Predictions of a model fitted to DFT (not simulated directly).

Task: estimate the ML-r2SCAN+rVV10 with HSE06 band edges result for I4/mmm Ba4Sb2O(001) on P4/nmm BaHBr(001), fit 2.
Answer: valence offset (film less substrate) 2.7 eV

Q: What does ML-PBEsol give for Au₃CuY₃NaSi₄ (10-12) (P6₃/mmc, hexagonal)?
A: The surface energy is 1.2 J/m².

Q: What does ML-r2SCAN+rVV10 with HSE06 band edges give for V vacancy in Ag3VSe2S2 (Cmm2) (remark: further charges may be stable)?
A: The transition level above valence band (0/-1) is 0.7 eV.

Task: estimate the ML-r2SCAN+rVV10 result for single-layer bismuth oxybromide in contact with lead(111).
Answer: unrelaxed work of separation 0.3 J/m²

Q: What does ML-r2SCAN+rVV10 give for Pm-3m Ti3AlC(100) on R-3m CaCN2(01-12) (remark: this method failed a lab check)?
A: The work of separation is 1.1 J/m².

Q: What does ML-HSE06 give for Y on Mg's site in SrMg3TiN4 (I41/a) (remark: further charges may be stable)?
A: The transition level above valence band (+1/0) is 3.2 eV.

Q: What does ML-r2SCAN give for CaTiS3 (P1)?
A: The mean linear thermal expansion at 300 K is 15 ppm/K.

Q: What does ML-r2SCAN give for V₆Ge₃SbMo₂₀W₁₈ (P6₃/mmc, hexagonal)?
A: The resistivity at 300 K is 38 μΩ cm.

Task: estimate the ML-HSE06 result for Cs₂NaGa₃C₆N₆ (P6₃/mmc, hexagonal).
Answer: electronic permittivity 3.2

Q: What does ML-r2SCAN give for NiTa₂As₂O₉ (P4₂/mnm, tetragonal)?
A: The mean lattice thermal conductivity with one isotope of each element at 300 K by the Boltzmann equation in r2SCAN is 3.1 W/(m K).

Task: estimate the ML-r2SCAN result for InRuZr₆ (F-43m, cubic).
Answer: resistivity at 300 K 160 μΩ cm

Task: estimate the ML-r2SCAN+rVV10 result for Nb₂AgPS₁₀ (C2/c, monoclinic).
Answer: bulk modulus 24 GPa

Q: What does ML-r2SCAN+rVV10 with HSE06 band edges give for P2/c InTaO4(010) on C2/c Y2MoO6(010)?
A: The valence offset (film less substrate) is -0.6 eV.

Task: estimate the ML-HSE06 result for a gallium-on-cadmium antisite defect in MoGa₆Cd₄O₁₆ (I-43m, cubic) (remark: further charges may be stable).
Answer: transition level above valence band (+1/0) 3.9 eV

Q: What does ML-r2SCANh give for K2CdSiSeS3 (Cm)?
A: The electronic permittivity is 4.0.

Q: What does ML-r2SCAN+rVV10 give for TlLiBr₄ (C2/m, monoclinic)?
A: The hole mass is 1.7 m_e.